We used a machine-learned model to estimate what the named method would give for every value below; these are not calculations or measurements. Some random noise has been added.

ML-predicted HSE06 binding energy (positive if they attract) (between neutral defects) for the complex formed by H in an interstitial position and a substitutional Cr impurity at the Ga site in alpha-GaN: 0.8 eV.
What does ML-predicted r²SCAN give for the dopant segregation energy of Zr at an interstitial site at the buried interface of Sb-covered Si (001) (remark: an idealized interface)? -1.3 eV.
This section concerns the Clᵢ–Au(Ge) pair in diamond-cubic Ge, whose association energy (neutral defects, positive if bound) in ML-predicted HSE06 is 0.7 eV.
Turning to Sb on a host lattice site located at the Ge (111)/Lu3Si5 (AlB2 type with ordered vacancies) boundary (remark: an idealized interface), the ML-predicted r²SCAN segregation energy per dopant atom amounts to -1.3 eV.
Result for the S–C complex (S_i–C_Ga) in beta-gallium oxide, ML-predicted HSE06 level, pair binding energy (neutral pair from neutral constituents, > 0 is attractive): 2.9 eV.
